Within ML-r2SCAN+D3, GaGeAsSeS glass (atomic ratio Ga:Ge:As:Se:S = 20:26:14:18:22) (remark: a learned potential made the glass) is found to have a form. energy of -0.27 eV atom⁻¹.
Within ML-HSE06 with spin–orbit coupling, In0.5Al0.125Ga0.375As/In0.5Al0.5As0.5625Sb0.4375 on GaSb(001) (remark: this method failed a lab check) is found to have a conduction band offset ΔE$_{c}$ (positive if lower in the first layer) of 0.63 eV.
Zn–Te–Ga–O glass (25 at.% Zn, 9.5 at.% Te, 8.6 at.% Ga and 56.9 at.% O) was studied in ML-r2SCAN+rVV10 (remark: a learned potential made the glass), where its gravimetric density equals 5.48 g/cm3.
Within ML-DFT (r2SCAN), La$_{4}$AsS$_{2}$(130) (Cmcm) is found to have a vacuum work function of 2.57 eV.
Within ML-r2SCAN with hybrid band edges, an a-BGaO$_{3}$ gate dielectric on GaAs (remark: a learned potential made the glass; this method failed a lab check) is found to have a CBO (insulator relative to the semiconductor) of 1.43 eV.
HfW2 on SiGe(110) was studied in ML-r2SCAN with HSE06 band edges (remark: this method failed a lab check), where its n-type Schottky barrier equals 0.53 eV.
Fe$_{9}$Zn$_{3}$O$_{20}$ (Cm) was studied in ML-DFT-PBEsol, where its enthalpy of formation equals -1.29 eV atom⁻¹.
A vacancy on the O sublattice in GaPr$_{3}$O$_{6}$ (Ia$\bar{3}$) was studied in ML-r2SCAN with HSE06 band edges (remark: further charges may be stable; 4f levels left out), where its (+/0) level relative to the valence band maximum equals 3.18 eV.
CaMgPt2 (P222) was studied in ML-DFT (r2SCAN), where its estimated E$_{g}$ equals 0.00 eV.
P42/mnm IrO2(110) on F-43m GaSb(100) was studied in ML-r2SCAN+rVV10 (remark: this method failed a lab check), where its work of separation (WoS) equals 2.18 J/m².
NiIr (C2/m) was studied in ML-DFT (r2SCAN), where its plasma energy equals 4.89 eV.
Substitutional Mn on the In site in In$_{2}$Ag$_{2}$TeSe$_{3}$ (C2) was studied in ML-r2SCAN+rVV10 with HSE06 band edges (remark: further charges may be stable), where its (0/-) level relative to the valence band maximum equals 0.29 eV.
Within ML-r2SCAN+rVV10, a Pbam Ru$_{5}$Si$_{3}$(100)/Pm$\bar{3}$m LiTl(100) junction (remark: this method failed a lab check) is found to have a work of separation (WoS) of 2.70 J/m².
single-layer MoSi$_{2}$N$_{4}$ supported on Pb(110) was studied in ML-r2SCAN+rVV10, where its unrelaxed separation energy per unit area equals 0.29 J/m².
Within ML-DFT (r2SCAN), a dilute Sn impurity in chromium metal (Cr) (Im$\bar{3}$m) is found to have an enthalpy of solution from the pure element of 1.06 eV.
InMgLuLa(211) (F$\bar{4}$3m) was studied in ML-DFT (r2SCAN), where its vacuum work function equals 3.22 eV.
Within ML-DFT (r2SCAN), C5H12BrNO (P21/m) (remark: without LO-TO splitting) is found to have an ω$_{max}$(Γ) of 3387 cm-1.
a solid solution of magnesium in nickel at a temperature of 550 K was studied in ML-DFT (r2SCAN), where its free energy of grain boundary segregation equals -0.58 eV.
Within ML-r2SCAN with HSE06 band edges, substitutional W on the Ta site in rubidium tantalate (RbTaO$_{3}$) (C2/m) (remark: further charges may be stable) is found to have a (0/-) level relative to the valence band maximum of 4.81 eV.
Within ML-DFT (r2SCAN), indium tantalate (InTaO$_{4}$) (C2/c) is found to have an ε(0) of 23.5.
C2/c YNbO4(22-1) on F-43m SiGe(110) was studied in ML-r2SCAN+rVV10 with HSE06 band edges, where its valence band offset ΔE$_{v}$ (positive if lower in the substrate) equals -4.20 eV.
Within ML-r2SCAN+rVV10, ScY$_{3}$Te$_{4}$Se$_{2}$ (Immm) is found to have an incompressibility of 45.5 GPa.
HfNaCsO$_{3}$ (P4$_{2}$/m) was studied in ML-hybrid DFT (HSE06), where its estimated E$_{g}$ equals 5.22 eV.
Hf–Si–Zr–O glass (16.3 at.% Hf, 9 at.% Si, 8 at.% Zr and 66.7 at.% O) was studied in ML-r2SCAN+rVV10 (remark: a learned potential made the glass), where its gravimetric density equals 6.52 g/cm3.